Machine-learned estimates follow: all values approximate what the named method would give, and none is a calculation or measurement. Some random noise has been added.

In this work, the interfacial work of separation for silver(111) in contact with SrO-ended cubic perovskite-type strontium titanate (001) across an interface containing an amount of Zr equivalent to 0.92 ML (remark: not checked against measurements) at the estimated DFT (r2SCAN) level is 1.9 J m⁻².
Estimated DFT (r2SCAN) puts the segregation energy (final minus initial energy as the dopant leaves the semiconductor interior for the best interface site) for the Te-on-Si substitution at the interface of a-Mg0.8Al0.2O1.1 on silicon(100) (remark: an idealized interface; a learned potential made the glass) at about -0.86 eV.
The interstitial binding energy (relative to the existing neutral cluster and a distant neutral interstitial, positive if bound) obtained with estimated hybrid DFT (HSE06) for a single F interstitial bound to a single Si4V defect in α-germanium is 2.21 eV.
We report the estimated DFT (r2SCAN) segregation energy (final minus initial energy as the dopant leaves the semiconductor interior for the best interface site) for Al on the Si sublattice at the junction of vanadium digermanide and silicon(100) (remark: an idealized interface) as -1.6 eV.
In estimated hybrid DFT (HSE06), the association energy (energy cost of separating the pair) for neutral defects associated with the complex formed by a Re dopant on a Sc site and a Cd dopant on a Sc site in cubic Sc<sub>2</sub>O<sub>3</sub> is 1.2 eV.
For the binding energy Eb (neutral pair from neutral constituents, > 0 is attractive) of a Na_i-Cu_i pair in zinc-blende SiGe (long-range-ordered alloy), estimated hybrid DFT (HSE06) yields 0.4 eV.
In the estimated DFT (r2SCAN) description of the In-on-Si substitution at the boundary between silicon(100) and a film of potassium (remark: an idealized interface), the segregation energy per atom (most stable interface position minus a position inside the semiconductor) is -1.65 eV.
Using estimated DFT (r2SCAN), we find that the work of separation after relaxation for gold(111) deposited over 0.85 ML of S on zirconia(001) (baddeleyite type) (remark: not checked against measurements) is about 0.1 J m⁻².
With the estimated hybrid DFT (HSE06) functional, the association energy (neutral pair from neutral constituents, positive if bound) for molybdenum substituting for titanium neighboring platinum substituting for strontium in tetragonal STO (I4/mcm, tetragonal) works out to 2.2 eV.
For Si on the Ge sublattice at the interface between WNi4 and germanium(111) (remark: an idealized interface), estimated DFT (r2SCAN) gives the segregation energy (negative when the best interface site is more stable than a site inside the semiconductor) as -0.7 eV.
Our estimated DFT (r2SCAN) estimate of the separation energy per unit area (after relaxation, impurity kept on the side that minimizes the energy) for nickel(001)/silicon carbide (110) (zinc blende type) with F at 6.5 atoms per nm² between film and substrate (remark: not checked against measurements) is about 1.37 J m⁻².
According to estimated hybrid DFT (HSE06), the binding energy (positive if they attract) (between neutral defects) for the lithium–nickel complex (Li_Si–Ni_Ge) in zinc-blende Si0.5Ge0.5 (alloy in an ordered configuration) equals about 0.89 eV.
For the Zr_Si-Zr_i associate in diamond cubic elemental silicon, the estimated hybrid DFT (HSE06) binding energy (positive if they attract) (between neutral defects) is 1.5 eV.
For the best-site segregation energy of Sc at an interstitial site at the buried interface of rhenium-covered silicon(110) (remark: an idealized interface), estimated DFT (r2SCAN) yields -2.79 eV.
Estimated hybrid DFT (HSE06) | one Ti atom in an interstitial position held at the AsV cluster in Si | interstitial trapping energy (energy before capture minus energy after, neutral charge states throughout) | about 3.0 eV
Within the estimated DFT (r2SCAN) approximation, the relaxed separation work for CuAu(101) bonded to titanium disilicide (010) (C49 type) with S at a coverage of 2/3 ML in between (remark: not checked against measurements) takes the value 0.5 J m⁻².
We report the estimated DFT (r2SCAN) segregation energy for the Ni interstitial where aluminum meets silicon(111) (remark: an idealized interface) as -1.62 eV.
If estimated hybrid DFT (HSE06) is used for a Ba–Sb defect pair (Ba_W–Sb_W) in 2H-tungsten(IV) sulfide, the resulting binding energy (positive if they attract) (between neutral defects) is 0.8 eV.
